Surrogate-model predictions

wurtzite BeO in P63mc, Si on Be's site next to Ti on Be's site; estimated hybrid DFT (HSE06); pair binding energy (positive if bound) for Si_Be^{2+} + Ti_Be^{0} -> (Si_Be-Ti_Be)^{2+} 0.27 eV
ZnSe, carbon–vacancy pair moving on the selenium sublattice, -2 charge state; ML-estimated DFT (r2SCAN); migration barrier 2.32 eV